| compound | theory | remark | effective workfunction Φ$_{eff}$ [eV] |
|---|---|---|---|
| a-Al$_2$O$_3$ with a Ti$_3$Pd overlayer, with 2 interfacial O atoms per nm² | ML-r²SCAN | a learned potential made the glass; this method failed a lab check | 3.79 |